Machine-learning estimates, not calculations

| formula | functional | remark | work of separation per unit area [J/m²] |
|---|---|---|---|
| TiGa₃(112)/Ir(110) | ML-estimated r²SCAN+rVV10 | - | 4.65 |
| I4/mmm La2BiO2(101) on P-421m BaSe3(100) | ML-estimated r²SCAN+rVV10 | this method failed a lab check: work of separation | 2.05 |
| Fm-3m Al(111) on Cmcm YGe3(001) | ML-estimated r²SCAN+rVV10 | - | 1.57 |
| Zr₂Ni(211)/CaZn₂P₂(0001) | ML-estimated r²SCAN+rVV10 | this method failed a lab check: work of separation | 2.81 |